Surrogate-model predictions

With ML-estimated r2SCAN+rVV10, we obtain for Pnma ZrPtGe(100) on Pa-3 SrN2O6(100) (remark: this method failed a lab check: work of separation) a work of separation of 3.5 J/m2. Calculations on Al(111) on YF3(111) (β-YF3 structure) with ML-estimated r2SCAN+rVV10 (remark: this method failed a lab check: a work of adhesion's change between two substrates) yield a work of separation of 0.5 J/m2. Calculations on the Cu (111)/LiTaO3 (11−20) interface with ML-estimated r2SCAN+rVV10 (remark: this method failed a lab check: a work of adhesion's change between two substrates) yield a work of separation of 0.9 J/m2. With ML-estimated r2SCAN+rVV10, we obtain for a film of rhombohedral NiTiO3 (0001) on trigonal ZrSe2 (0001) a work of separation of 0.7 J/m2.